| Formula | Symmetry | System | Functional | Surface energy σ [J/m²] |
|---|---|---|---|---|
| ZrNbCr₄ intermetallic | F4̄3m | (110)-oriented surface | ML-r2SCAN meta-GGA | 3.07 |